compound; symmetry; case; method; remark; result
a-ZrO2 covered by MgNi; -; -; ML-r²SCAN; a learned potential made the glass; unrelaxed interfacial separation energy per unit area 2.06 J/m^2
(100) Ti2NbAl2VCo2 surface; F-43m; -; ML-r²SCAN; -; surface energy 2.52 J/m^2
TaPd3 on top of Ga2AsSb(001); -; -; ML-r²SCAN with HSE06 band edges; this method failed a lab check; Schottky barrier to the conduction band 0.17 eV
amorphous SiO2/HfO2 stack with an oxide layer whose cations are 50% barium and 50% strontium; -; -; ML-r²SCAN; "a learned potential made the glass; this method failed a lab check; the HfO2 is largely crystalline"; gate threshold voltage shift -1.289 V
Sc5Co4Al; P4/mmm; -; ML-r²SCAN; -; incompressibility 93 GPa
MgSe; Fm-3m; substitutional Li impurity at the Mg site, growth conditions giving the lowest defect formation energy; ML-r²SCAN with HSE06 band edges; further charges may be stable; E_form (E_F at midgap) -0.27 eV
(010) Zr3Sn6IrO19 surface; P2/c; from the bulk band edges; ML-HSE; -; ionization potential (IP) 6.19 eV
Nd2Hf3O8Cl2; Pbcn; -; ML-HSE; -; clamped-ion dielectric permittivity ε(∞) 3.67
tetragonal K2PtCl4(100) grown on monoclinic As2Te3(001); -; -; ML-r²SCAN+rVV10 with HSE06 band edges; -; VBO (K2PtCl4 − As2Te3) -0.98 eV
silicon aluminum yttrium oxynitride glass (Si0.66Al0.22Y0.12O1.696N0.089); -; -; ML-r²SCAN+rVV10; a learned potential made the glass; formation energy relative to the pure elements -3.00 eV per atom
MgS0.9375Se0.0625/Al0.1875Ga0.8125As0.125P0.875 on AlAs0.0625P0.9375(001); -; -; ML-HSE06 + spin-orbit coupling; this method failed a lab check; VBO (MgS0.9375Se0.0625 − Al0.1875Ga0.8125As0.125P0.875) -1.89 eV
Cu(001)/Ti-terminated orthorhombic perovskite-type CaTiO3(010) stack; -; -; ML-r²SCAN+rVV10 with HSE06 band edges; -; Schottky barrier to the conduction band 0.37 eV
BaBi2S4; Cmcm; (S_Bi + Bi_S) defect complex, charge: 0; ML-r²SCAN; -; ΔE for site exchange of a nearby atom pair 3.26 eV
Ca4HfSiC4O14; P1; -; ML-r²SCAN; -; static dielectric constant 10.2
Al3Sc(111)/anti-anatase-type Mo2N(100) stack; -; -; ML-r²SCAN+rVV10; this method failed a lab check; interface separation energy 2.99 J/m^2
(112) MnSn4Te5 surface; I4; -; ML-r²SCAN+rVV10; -; ionization potential (IP) 4.59 eV
Zn3HgTe4; P-43m; Te on Hg's site, in the growth that favours it most; ML-r²SCAN with HSE06 band edges; further charges may be stable; E_form (E_F at midgap) 1.64 eV
GaAs0.125Sb0.875/Hg0.0625Cd0.9375Se0.875Te0.125 on GaAs(001); -; -; ML-HSE06 + spin-orbit coupling; this method failed a lab check; VBO (GaAs0.125Sb0.875 − Hg0.0625Cd0.9375Se0.875Te0.125) 1.26 eV
Rb4ThMo4O16; Cmc2_1; -; ML-r²SCAN; -; effective mass of a hole (m*_h) 21.4 m_e
Cs2Li2HfSiS6; Cmcm; -; ML-r²SCAN; -; CBM effective mass 0.98 m_e
amorphous In66Sn18Zr8Zn8 oxide; -; -; ML-r²SCAN with HSE06's shift; "a learned potential made the glass; this method failed a lab check"; predicted Tauc band gap 2.35 eV
GeP9; I-4; -; ML-r²SCAN; -; heat of formation 0.08 eV per atom
HfSnO4; P2/c; -; ML-r²SCAN+rVV10; -; CBM effective mass 0.48 m_e
ScPaSe4; R-3m; -; ML-r²SCANh; -; static dielectric constant 27.3
ScRuIn; I4mm; -; ML-r²SCAN; -; incompressibility 124 GPa
VP4 on top of Ge(111); -; -; ML-r²SCAN; -; specific interfacial energy 0.99 J/m^2
stack of two Na2WS4 monolayers; -; -; ML-r²SCAN+rVV10; this method failed a lab check; separation energy per unit area 0.218 J/m^2
(001) Ba2Sr2As2O surface; I4/mmm; -; ML-r²SCAN; -; ionization potential (IP) 2.61 eV
Sr3Mg33In2Ag3Sn6; R-3m; -; ML-r²SCAN; -; intraband plasma frequency 3.04 eV
quartz-type AlAsO4; -; -; ML-r²SCAN; -; static dielectric constant 4.96
S0.4Y0.38Te0.22 glass; -; -; ML-r²SCAN+rVV10; a learned potential made the glass; formation energy relative to the pure elements -1.66 eV per atom
TiFe4PbS6O27; R-3; -; ML-r²SCAN+U; -; incompressibility 65 GPa